Estimates, from a fitted model

For each compound: ML-estimated band gap energy [electron-volts]; ML-estimated formation enthalpy [eV/atom]; ML-estimated thermal conductivity [W/m·K]; ML-estimated Debye temperature [kelvin]
Cd₂In₂Ag₂MoSe₈: 1.4, -0.51, 0.73, 168
Tm3CrTe6 [Pnnm]: 0.21, -1.24, 0.88, 193
K3ScSb2O8: 4.1, -2.27, 2.59, 401
Zn₀.₇₉Mg₀.₂₁WO₄ (zinc magnesium tungsten oxide): 3.8, -2.21, 2.69, 385
Er₂Nd₄Eu₃S₁₂ (erbium neodymium europium sulfide): 1.5, -2.38, 1.26, 266
Ca₃Bi₂TeO₉ [P-3c1]: 2.8, -2.16, 1.27, 372
In0.1Ga0.9P: 2.2, -0.50, 23.9, 420
Cs₂Zn(GeSe₃)₂: 2.2, -0.85, 0.62, 153
copper(II) stannate: 2.7, -1.44, 7.2, 393
SrSn₀.₉₃Al₀.₀₇O₃ (strontium tin aluminum oxide) [Pnma]: 4.3, -2.64, 3.79, 508
Si₀.₉₅Sn₀.₀₅SbTe₃: 0.56, -0.15, 0.74, 177
Na₃Sb₀.₂P₀.₈ [P6₃/mmc]: 1.3, -0.50, 1.52, 329
Ba3Sc2Cu2Te2O5: 2.3, -2.57, 1.90, 285
Ca₂SiSe₄: 2.8, -1.56, 1.64, 247
Mn0.8Cu0.2O: 2.1, -1.76, 4.91, 443
K₁.₇Na₀.₃Ga₃CuS₆ [C2/c]: 2.5, -1.09, 1.12, 276
CdLaCoO₄ (cadmium lanthanum cobalt oxide): 1.8, -2.21, 2.99, 370
Cs₀.₉Na₀.₁NbSe₂O₇: 4.0, -1.77, 1.22, 274
NaIn(SnO3)2: 3.6, -1.96, 6.6, 468
ZnCo2S4: 1.0, -0.62, 5.5, 399
Ge₀.₉₉Nb₀.₀₁O₂: 4.7, -1.96, 33.8, 531
NaCaScO₃ (sodium calcium scandium oxide): 6.0, -3.21, 5.4, 603
Na₄PbCl₆ (sodium lead chloride): 4.3, -1.80, 0.73, 214
ordered Hg₀.₂₅Zn₀.₇₅S: 2.4, -0.81, 2.18, 271
Re₀.₉₅Ir₀.₀₅Hg₃S₂Cl₆: 2.2, -0.70, 0.487, 130
Hg₃Te₂F₂ [I2₁3]: 2.3, -0.84, 0.455, 125
ScBr₂.₉Cl₀.₁: 3.8, -1.99, 1.30, 168
Zn2GeSe4: 2.1, -0.64, 2.66, 251
Rb₂MnGeS₄: 2.8, -1.11, 1.17, 206
SrCa₂Y₄SO₁₂: 5.7, -3.41, 2.12, 480
Nd3InCoS7: 1.5, -1.72, 1.13, 268
SnSbBrN2 [I4/mmm]: 1.9, -0.18, 2.85, 239